Estimates, from a fitted model

Columns: ML-estimated formation enthalpy [eV/atom]; ML-estimated average volume per atom [Å^3]
ThMo2: -0.02, 21
Tl2PoBr6: -0.73, 34
Sn(UO4)2: -2.86, 15.1
plutonium disulfide: -1.86, 21
AmPtCl3O10: -0.69, 15.3
UIn4: -0.22, 25
Th2AgCBr3N3: -1.33, 22
ThTiO4: -3.74, 13.2
ThNa5: 0.10, 39
ThZr2O6: -3.92, 12.9
UVO4: -3.20, 12.5
ThSi13 (Fm-3c): -0.07, 18.8
neptunium diselenide: -1.59, 23
UIn: -0.17, 25
CeTh2O6: -4.05, 14.2
Rb4U2GeO10: -2.74, 17.6